Calculated results with some random noise added

m-HfO2, defect pair of a sulfur substitutional on oxygen and an oxygen vacancy / approximate HSE06 hybrid DFT (remark: a level of S_O–v_O may be missing) / complex binding energy (positive means attraction) for neutral defects 0.42 eV
β-Ga2O3 (C2/m), Ca on Ga's site next to Ti on Ga's site / approximate HSE06 hybrid DFT / complex binding energy (positive means attraction) for neutral defects 3.21 eV
α-Al2O3, defect pair of a carbon substitutional on aluminum and a hafnium substitutional on aluminum / approximate HSE06 hybrid DFT / complex binding energy (positive means attraction) for E_F = E_v + E_g/2 0.84 eV
ZB GaAs, defect pair of a tin substitutional on gallium and the hydrogen interstitial / approximate HSE06 hybrid DFT / complex binding energy (positive means attraction) for (Sn_Ga–H_i)•• formed from Sn_Ga• + H_i• -0.56 eV
4H-SiC, defect pair of a silicon-on-carbon antisite defect and a native carbon interstitial / approximate HSE06 hybrid DFT (remark: Si_C–C_i(+2) has rearranged away from the named sites) / complex binding energy (positive means attraction) for (Si_C–C_i)•• formed from Si_C× + C_i•• 3.4 eV
2H-MoS2, defect pair of a fluorine substitutional on sulfur and a titanium substitutional on molybdenum / approximate HSE06 hybrid DFT / complex binding energy (positive means attraction) for n-type limit, E_F = E_c 0.74 eV
wurtzite ZnO, defect pair of a nitrogen substitutional on oxygen and a native zinc interstitial / approximate HSE06 hybrid DFT / complex binding energy (positive means attraction) for (N_O–Zn_i)• formed from N_O′ + Zn_i•• 1.5 eV
alpha-Ge, defect pair of substitutional bismuth and the hydrogen interstitial / approximate HSE06 hybrid DFT / complex binding energy (positive means attraction) for n-type limit, E_F = E_c 1.09 eV
wurtzite GaN (P63mc), As on N's site next to Fe on Ga's site / approximate HSE06 hybrid DFT / complex binding energy (positive means attraction) for n-type limit, E_F = E_c 0.16 eV
diamond cubic Si, defect pair of substitutional indium and substitutional indium / approximate HSE06 hybrid DFT / complex binding energy (positive means attraction) for p-type limit, E_F = E_v 0.99 eV
HfZrO4 (Pc, monoclinic), defect pair of an aluminum substitutional on zirconium and a carbon substitutional on oxygen, modeled as an ordered alloy / approximate HSE06 hybrid DFT / complex binding energy (positive means attraction) for neutral defects 3.26 eV
zircon-type HfSiO4, defect pair of an oxygen vacancy and an oxygen vacancy / approximate HSE06 hybrid DFT / complex binding energy (positive means attraction) for E_F = E_v + E_g/2 0.62 eV
bixbyite In2O3 (Ia-3, cubic), defect pair of a germanium substitutional on indium and a nitrogen substitutional on oxygen / approximate HSE06 hybrid DFT / complex binding energy (positive means attraction) for (Ge_In–N_O)× formed from Ge_In• + N_O′ 0.26 eV
fluorite CaF2, defect pair of a native fluorine interstitial and the hydrogen interstitial / approximate HSE06 hybrid DFT / complex binding energy (positive means attraction) for n-type limit, E_F = E_c -0.35 eV
cubic InP (F-43m, cubic), defect pair of a carbon substitutional on phosphorus and a magnesium substitutional on indium / approximate HSE06 hybrid DFT / complex binding energy (positive means attraction) for (C_P–Mg_In)′′ formed from C_P′ + Mg_In′ -0.41 eV
InGaZnO4 (P2/m, monoclinic), defect pair of an aluminum substitutional on gallium and a tin substitutional on indium, modeled as an ordered alloy / approximate HSE06 hybrid DFT / complex binding energy (positive means attraction) for n-type limit, E_F = E_c 0.21 eV
zinc-blende ZnTe, defect pair of an aluminum substitutional on zinc and a tellurium vacancy / approximate HSE06 hybrid DFT (remark: Al_Zn–v_Te can rearrange into a lower defect; v_Te can rearrange into a lower defect) / complex binding energy (positive means attraction) for (Al_Zn–V_Te)••• formed from Al_Zn• + V_Te•• -1.08 eV
rutile SnO2 (P42/mnm), F on O's site next to a vacancy of Sn / approximate HSE06 hybrid DFT (remark: the host may rearrange around F_O–v_Sn(0); F_O–v_Sn can rearrange into a lower defect; the host may rearrange around v_Sn(-1); v_Sn can rearrange into a lower defect) / complex binding energy (positive means attraction) for (F_O–V_Sn)× formed from F_O• + V_Sn′ 2.53 eV
monoclinic ZrO2, defect pair of a carbon substitutional on oxygen and a chlorine substitutional on oxygen / approximate HSE06 hybrid DFT (remark: the host may rearrange around C_O–Cl_O(+7); C_O–Cl_O(+7) may not be converged; C_O(+6) may not be converged; a level of C_O–Cl_O may be missing) / complex binding energy (positive means attraction) for (C_O–Cl_O)••••••• formed from C_O•••••• + Cl_O• 0.06 eV
wurtzite AlN (P6_3mc, hexagonal), defect pair of a germanium substitutional on aluminum and a silicon substitutional on aluminum / approximate HSE06 hybrid DFT / complex binding energy (positive means attraction) for (Ge_Al–Si_Al)•• formed from Ge_Al• + Si_Al• -0.47 eV